Machine-learned estimates follow: all values approximate what the named method would give, and none is a calculation or measurement. Some random noise has been added.

For a system consisting of Cu(111) deposited over a sheet density of 1.1e15 F atoms per cm² on FeSi-type RhSi(001) (remark: not checked against measurements), the surrogate r2SCAN separation energy per unit area (after relaxation, impurity kept on the side that minimizes the energy) is 0.15 J/m2.
Density functional theory with surrogate r2SCAN puts the work of separation for MnP-type PdSi(011) coated with Re(0001), with 8.9e14 O atoms per square centimetre at the boundary (remark: not checked against measurements) at 1.05 J/m².
The surrogate r2SCAN+rVV10 prediction for the work of separation (relaxed, with the impurity staying on whichever surface gives the lower energy) of Ru(0001) deposited over 3.6 F atoms per square nanometre on spinel-type MgGa2O4(001) (remark: this method failed a lab check: a work of adhesion's change between two substrates) is 0.8 J/m².
The value we adopt for the surrogate r2SCAN+rVV10 relaxed interfacial work of separation of the Ru(0001)/baddeleyite-type HfO2(001) interface with B at a coverage of 1/2 ML (remark: this method failed a lab check: a work of adhesion's change between two substrates) is 2.2 J/m2.
